Estimates for ideal, clean interfaces

* rhombohedral RbLaS₂(101̄4) with a tetragonal HgI₂(001) overlayer: ML-predicted r²SCAN+rVV10 separation work 0.34 J/m²
* Li₃PO₄(010)–Os(0001) interface: ML-predicted r²SCAN+rVV10 (remark: this method failed a lab check: a work of adhesion's change between two substrates) ideal work of separation (W_sep) 0.81 J/m²
* monoclinic BiO₂(100) with a D022 NbGa₃(001) overlayer: ML-predicted r²SCAN+rVV10 (remark: this method failed a lab check: work of separation) separation work 2.62 J/m²
* orthorhombic AgCuS(001) with a tetragonal LaOF(101) overlayer: ML-predicted r²SCAN+rVV10 separation work 0.68 J/m²